Surrogate-model predictions

At the ML-HSE06 level, Na at an interstitial site in the first coordination shell of one Ag atom in place of a host Hf atom in monoclinic HfO2 (remark: shallow levels aren't counted) shows a charge transition level (+2/+1) below the conduction band minimum of 5.53 eV.